Estimates, from a fitted model

For each compound: ML-estimated energy gap [electron volts]; ML-estimated enthalpy of formation from the elements [eV atom⁻¹]; ML-estimated Debye temperature [K]
Ba₃ScSe₄Cl | 2.67, -2.3, 208
In₀.₅Ga₀.₅As₀.₆P₀.₄ | 1.34, -0.39, 307
AlTlS2 | 2.74, -1.0, 200
K1.8Ag0.2AuI5O15 | 2.60, -0.56, 206
CuGe3As2Se10 | 1.50, -0.25, 189
Ba₀.₇₂Sr₀.₂₈Al₄O₇ | 6.16, -3.5, 535
Mg₀.₀₁In₀.₉₉Te₀.₀₁As₀.₉₉ | 0.50, -0.29, 239
Ga5H2Br | 2.21, -0.19, 213
Rb₀.₅Cs₀.₅I₃ | 1.71, -0.9, 87.1
RbFe₂I₃O₁₃ | 2.11, -0.8, 272
Y₀.₀₄Ga₀.₉₆MnO₃ | 1.99, -2.2, 571
SbSeCl | 1.96, -0.56, 165
AgBr2 | 1.62, -0.36, 133
Nd2Ge2Se7 | 1.53, -1.2, 213
Al₀.₈₅Ga₀.₁₅As₀.₄₁Sb₀.₅₉ | 1.50, -0.38, 318
Si0.31Ge0.69 | 0.98, -0.03, 422